Neural-network predictions (not first-principles results):

Q: What does ML-r2SCAN meta-GGA give for amorphous cobalt-niobium-zirconium (63 at.% Co, 19 at.% Nb and 18 at.% Zr) (remark: a learned potential made the glass; the modulus is about 15% above a fully relaxed glass's)?
A: The elastic modulus is 127 GPa.

Q: What does ML-HSE06 + spin-orbit coupling give for an AlxGa1−xSb (x = 0.125)/In0.3125Ga0.6875As0.25Sb0.75 heterostructure on a (001) GaSb substrate (remark: this method failed a lab check)?
A: The conduction band lineup (In0.3125Ga0.6875As0.25Sb0.75 measured from Al0.125Ga0.875Sb) is -0.4 eV.

Q: What does ML-r2SCAN meta-GGA give for Nb8Cs in I4/mmm?
A: The K0 is 69 GPa.

Q: What does ML-r2SCAN meta-GGA give for Ca4ScGaB2O10 (010) in P21/c?
A: The surface formation energy is 1.2 J/m^2.

Q: What does ML-r²SCAN+rVV10 give for Sb(0001) on ZnWO4(010) (wolframite structure) (remark: this method failed a lab check)?
A: The W_sep is 0.3 J/m^2.

Task: estimate the ML-r2SCAN meta-GGA result for BiAuS2 (10-10) in P3m1.
Answer: surface formation energy 0.2 J/m^2

Task: estimate the ML-HSE06 with spin-orbit coupling where it matters, over all directions result for LaY2In3Te6 in C2/m (carriers: both).
Answer: average electron effective mass 0.6 m_0

Q: What does ML-r²SCAN+rVV10 with HSE06 band edges give for P63/mmc MoS2(0001) on I-42d CuInS2(110)?
A: The valence band lineup (MoS2 measured from CuInS2) is 0.0 eV.